According to ML-DFT (r2SCAN), the (100) surface of Ir3Sr5 (space group P4/ncc, No. 130) has a specific surface energy of 0.61 J/m2.